Machine-learning estimates for real and hypothetical materials (not calculations):

Ca<sub>2</sub>OBr<sub>2</sub> (space group P2<sub>1</sub>/c), at 300 K | ML-r2SCAN meta-GGA | phonon thermal diffusivity D<sub>ph</sub> 0.77 mm²/s